Learned estimates of DFT results.

According to ML-DFT (r2SCAN), InNi2Mo (Ama2) has a plasma frequency ωp of 3.1 eV.

According to ML-r²SCAN+rVV10 on a learned potential's paths, S vacancy migration in Sb2Te2S (R-3m) (ion charge: -2, path: the easiest) has an E_mig of 1.1 eV.

According to ML-DFT (r2SCAN), Al2MoPtBa (P-31c) has a plasma frequency ωp of 3.1 eV.

According to ML-r²SCAN with HSE06 band edges, a Se vacancy defect in Be6Se5Te (C2/m) (remark: further charges may be stable) has a (0/+) level relative to the valence band maximum of 1.6 eV.